Surrogate-model predictions

| crystal | functional | remark | work of separation [J/m²] |
|---|---|---|---|
| film of CaSe(100) on K$_2$PdCl$_6$(100) | ML-estimated r2SCAN+rVV10 | - | 0.25 |
| film of CdTe(110) on K$_3$OI(110) | ML-estimated r2SCAN+rVV10 | - | 0.24 |
| Pb(111) deposited on YSi(111) | ML-estimated r2SCAN+rVV10 | this method has passed no lab check, and failed one on pairs that react | 1.17 |
| film of YMg(100) on HoTl(110) | ML-estimated r2SCAN+rVV10 | - | 2.09 |
| Pm-3m BaSnO3(100) on P42/mnm TiO2(100) | ML-estimated r2SCAN+rVV10 | - | 1.64 |
| film of BaNbO$_3$(100) on RbLuSe$_2$(10-11) | ML-estimated r2SCAN+rVV10 | this method failed a lab check: work of separation | 0.69 |
| Pt$_3$Sn(111) deposited on CoSi(001) | ML-estimated r2SCAN+rVV10 | this method has passed no lab check, and failed one on pairs that react | 3.29 |
| La(111) deposited on ThO$_2$(111) | ML-estimated r2SCAN+rVV10 | this method failed a lab check: a work of adhesion's change between two substrates | 1.12 |